Estimates, from a fitted model

For each compound: ML-estimated fundamental band gap [eV]; ML-estimated Debye temperature [K]; ML-estimated Hill shear modulus [GPa]; ML-estimated formation enthalpy [eV per atom]; ML-estimated melting point [K]
Cu$_{0.2}$Ni$_{0.8}$CoO$_2$, 2.11 493 73 -1.26 1781
Si$_{0.01}$Ge$_{0.99}$Sb$_6$Se$_{10}$, 0.92 188 17.7 -0.26 836
Sc$_3$As$_2$O$_9$, 5.28 546 61 -2.82 1825
Rb$_3$TaSe$_4$, 2.68 127 6.3 -1.29 1085
Nd$_2$BrO$_2$F, 5.09 300 43.3 -3.73 1836
Rb2Zn3(GeS4)2, 3.30 240 15.7 -0.98 1121
KSc(SO$_3$)$_2$, 5.55 348 18.9 -2.22 1047
Cs3As0.6P0.4O4, 4.80 180 11.3 -2.13 1132
EuK$_{0.95}$Cs$_{0.05}$Sb (P6$_3$/mmc, No. 194), 0.79 170 14.3 -0.98 1356
CuP$_{15}$, 1.34 364 22.9 -0.06 759
LiNb$_3$BiLa$_3$O$_{12}$, 3.06 383 54 -3.08 1685
Er3AgBr10, 4.07 136 8.5 -1.87 871
Cs$_2$VCuS$_4$, 1.80 183 10.1 -1.13 1130
Ba$_7$B$_{3.6}$Bi$_{0.4}$Se$_{13}$, 2.12 174 14.5 -1.47 1290
Tl0.9Ag0.1IO3, 3.03 172 12.0 -0.56 641
BaAg$_2$Se$_2$, 1.63 182 18.1 -1.03 1378